Surrogate-model predictions for real and hypothetical materials (not simulated directly)

Crystal, Symmetry, Functional, Remark, Result
Ba₁₆Re₆Se₃₇, C2/m, ML-r²SCAN, -, hole mass 3.15 m_e
InW/a-Al₂O₃ gate stack, -, ML-r²SCAN, a learned potential made the glass, unrelaxed work of separation 0.50 J/m²